Calculated results with some random noise added

| Crystal | Symmetry | Case | Method | Remark | Result |
|---|---|---|---|---|---|
| beta-Ga₂O₃ | C2/m | S-C pair (S_O–C_O) | approximate DFT-HSE06 | C_O–S_O(+6) may not be converged; C_O–S_O(+4) may not be converged; the host may rearrange around C_O–S_O(+4); the host may rearrange around C_O–S_O(+6) | transition level above valence band (+6/+4) 1.56 eV |
| GaN | - | vacancy-Ca pair (V_N–Ca_Ga) | approximate DFT-HSE06 | - | transition level above valence band (+1/0) 0.84 eV |
| monoclinic HfO₂ | - | Ca-Ca pair (Ca_Hf–Ca_Hf) | approximate DFT-HSE06 | the host may rearrange around Ca_Hf–Ca_Hf(0); the host may rearrange around Ca_Hf–Ca_Hf(-1) | transition level above valence band (0/-1) 0.98 eV |
| hexagonal BN | - | vacancy-Be pair (V_B–Be_B) | approximate DFT-HSE06 | Be_B–v_B can rearrange into a lower defect | transition level above valence band (-1/-2) 3.42 eV |
| bixbyite In2O3 | Ia-3 | W on In's site next to interstitial H | approximate DFT-HSE06 | - | transition level above valence band (+4/+3) 2.46 eV |
| 2H-WSe₂ | P6₃/mmc | tungsten–selenium divacancy (V_W–V_Se) | approximate DFT-HSE06 | a lower state of v_Se–v_W(-1) may be missing | transition level above valence band (0/-1) 0.62 eV |
| rutile SnO₂ | P4₂/mnm | Ga-Ga pair (Ga_Sn–Ga_Sn) | approximate DFT-HSE06 | - | transition level above valence band (0/-1) 0 eV |
| α-Al2O3 | R-3c | C on O's site next to interstitial Cu | approximate DFT-HSE06 | the host may rearrange around C_O–Cu_i(+3); a level of C_O–Cu_i may be missing | transition level above valence band (+3/+1) 2.41 eV |
| alpha-quartz SiO₂ | P3₂21 | Hf-Ga pair (Hf_Si–Ga_Si) | approximate DFT-HSE06 | Ga_Si–Hf_Si(0) has rearranged away from the named sites; Ga_Si–Hf_Si(-1) is lower with its parts further apart | transition level above valence band (0/-1) 2.18 eV |
| AlN | - | Zn-Zn pair (Zn_Al–Zn_Al) | approximate DFT-HSE06 | - | transition level above valence band (+1/0) 0.41 eV |
| 2H-MoS2 | P63/mmc | Ta on Mo's site next to a vacancy of S | approximate DFT-HSE06 | at or just beyond a band edge in HSE06 | transition level above valence band (0/-1) -0.18 eV |
| Si | - | Au-Al pair (Au_Si–Al_Si) | approximate DFT-HSE06 | - | transition level above valence band (0/-1) 0.33 eV |
| ZrSiO4 | I41/amd | vacancy of O next to a vacancy of Zr | approximate DFT-HSE06 | v_O–v_Zr(-4) may not be converged | transition level above valence band (-2/-4) 4.36 eV |
| InGaZnO₄ | P2/m | Zn antisite on the Ga site (Zn_Ga), ordered alloy | approximate DFT-HSE06 | - | transition level above valence band (0/-1) 0.57 eV |
| 2H-WS₂ | - | vacancy-Re pair (V_S–Re_W) | approximate DFT-HSE06 | - | transition level above valence band (0/-1) 1 eV |
| hexagonal La₂O₃ | - | Y-Hf pair (Y_La–Hf_La) | approximate DFT-HSE06 | - | transition level above valence band (0/-1) 4.61 eV |
| β-Si3N4 | P63/m | C on Si's site next to Ti on Si's site | approximate DFT-HSE06 | - | transition level above valence band (0/-1) 3.4 eV |
| 4H-SiC | P6₃mc | vacancy-Ti pair (V_C–Ti_Si) | approximate DFT-HSE06 | - | transition level above valence band (0/-1) 2.12 eV |
| GaP | - | vacancy on the Ga sublattice (V_Ga) | approximate DFT-HSE06 | v_Ga can rearrange into a lower defect | transition level above valence band (0/-1) 0.69 eV |
| cubic Y₂O₃ | Ia3̄ | vacancy-F pair (V_O–F_O) | approximate DFT-HSE06 | at or just beyond a band edge in HSE06 | transition level above valence band (-2/-3) 6.19 eV |
| ordered Hf₀.₅Zr₀.₅O₂ | Pc | Sr-Sc pair (Sr_Hf–Sc_Hf), ordered alloy | approximate DFT-HSE06 | - | transition level above valence band (0/-1) 0.81 eV |
| Ge | - | P-As pair (P_Ge–As_Ge) | approximate DFT-HSE06 | - | transition level above valence band (+1/0) 0.39 eV |
| Cu2O | Pn-3m | Zn on Cu's site next to a vacancy of O | approximate DFT-HSE06 | - | transition level above valence band (0/-1) 1.82 eV |
| GaAs | - | Cu-Be pair (Cu_Ga–Be_Ga) | approximate DFT-HSE06 | - | transition level above valence band (-1/-2) 1.03 eV |